ML estimates for real and hypothetical materials (not calculations)

When YRuSi (P-62m) is calculated with ML-DFT (r2SCAN), the elastic constant C33 is 204 GPa.

We ran ML-DFT (r2SCAN) on ThTcCo3 (No. 187) and found that its elastic constant C33 is 232 GPa.

When GdCr4Zn8 (No. 139) is calculated with ML-DFT (r2SCAN), the elastic constant C33 is 168 GPa.

We ran ML-r2SCAN+rVV10 on MnGaAlTe3Se (No. 156) and found that its elastic constant C33 is 40 GPa.